Approximate values: calculated results with some random noise added.

For a system consisting of crystalline Hf3MoN4 in contact with a-ZrO2, with 4.5 O/nm² at the interface (remark: a learned potential made the glass), the approximate r2SCAN meta-GGA unrelaxed W_sep is 5.40 J/m2.
The unrelaxed work of adhesion obtained with approximate r2SCAN+rVV10 for 1L-ZrSe2 in contact with Ag(111) is 0.6 J/m2.
The entry for 1L-GeS in contact with ZrC(100) (remark: the sheet didn't stay whole) records the approximate r2SCAN+rVV10 unrelaxed work of adhesion as about 0.93 J/m2.
The value we adopt for the approximate r2SCAN meta-GGA unrelaxed W_sep of Mg3Ni in contact with a-Al2O3 (remark: a learned potential made the glass) is 1.38 J/m2.
